Approximate values from a learned model for possibly hypothetical materials

[ML-r2SCAN meta-GGA] ScZr3Zn2S2 (space group P3m1): estimated band gap = 0.00 eV
[ML-r2SCAN meta-GGA] Hf10Zr5Os6Ru9 (space group No. 186): estimated band gap = 0.00 eV
[ML-r2SCAN meta-GGA] Pr2Ru3F5 (space group No. 72) (remark: 4f levels left out): estimated band gap = 0.00 eV
[ML-r2SCAN meta-GGA] Fe4Ni3Cu (space group No. 139): estimated band gap = 0.00 eV
[ML-r2SCAN meta-GGA] La3IrSn (space group No. 2): estimated band gap = 0.00 eV
[ML-r2SCAN meta-GGA] Ta4PtRu2 (space group No. 38): estimated band gap = 0.00 eV
[ML-r²SCAN+rVV10] Ga2GeBi (space group No. 122): estimated band gap = 0.00 eV
[ML-r²SCAN0] MgZn3Pt2O8 (space group No. 35): estimated band gap = 3.83 eV